Approximate values: calculated results with some random noise added.

Within the approximate r2SCAN+rVV10 with HSE06 band edges approximation, the hole barrier from the lower sheet into the upper for the 2D heterostructure carbon monofluoride/indium monoselenide (remark: this method failed a lab check: barrier for holes) takes the value 2.44 eV.
Approximate r2SCAN meta-GGA puts the segregation energy (from the interior of Si) for Cu as an interstitial at the interface of Si on Si0.75Ge0.25(001) (1.66×10¹⁴ per cm²) (remark: the alloy is an ordered stand-in) at 0.0 eV.
Within approximate r2SCAN meta-GGA, the shift of the band offsets (In0.5Al0.5As less InP) for N in place of As or P at the interface of In0.5Al0.5As on InP(001) (1.43×10¹⁴ per cm²) comes to -0.03 eV.
In the case of interstitial Cu (Cuᵢ) diffusion in rhombohedral AlLaO₃ (R-3c, q=+2, unpaired electrons: 1), the migration barrier (in all three dimensions) from approximate HSE06 hybrid DFT is 1.08 eV.
Approximate HSE06 hybrid DFT puts the transition level above valence band (0/-2) for O on As's site next to interstitial H in zinc-blende AlAs (F-43m) (remark: the host may rearrange around O_As–H_i(-2); at or just beyond a band edge in HSE06) at 2.31 eV.
Turning to Li in an interfacial interstitial site of the GaAs/Ge(110) heterostructure (1.46×10¹⁴ cm⁻²), the approximate HSE06 hybrid DFT segregation energy (from the interior of GaAs) amounts to about -0.08 eV.
Approximate HSE06 hybrid DFT binding energy (positive if they attract) (Fermi level at the conduction band's bottom) for a complex of a P vacancy and Zn on the Ga site in GaP (remark: v_P(-3) can rearrange into a lower defect; v_P can rearrange into a lower defect; a lower state of v_P(-3) may be missing): -0.55 eV.
Approximate HSE06 hybrid DFT puts the binding energy (positive if they attract) (between neutral defects) for a complex of Ta on the Hf site and S on the O site in baddeleyite-type HfO₂ (remark: a level of S_O–Ta_Hf may be missing) at about -0.05 eV.
For reference, the approximate r2SCAN+rVV10 with HSE06 band edges valence offset (film less substrate) for a trigonal barium antimonate (11-20)/hexagonal SrAgP(10-12) heterostructure is -3.77 eV.
The table lists the approximate HSE06 hybrid DFT binding energy (positive if they attract) (between neutral defects) for a complex of antisite Si on the N sublattice and O on the N site in β-Si₃N₄ (remark: the host may rearrange around O_N(0)) as 2.1 eV.
In the approximate HSE06+SOC description of Al0.3125Ga0.6875As0.125Sb0.875/In0.625Ga0.375As0.75Sb0.25 on GaSb(001), the electron barrier from the first layer into the second is about -1.06 eV.
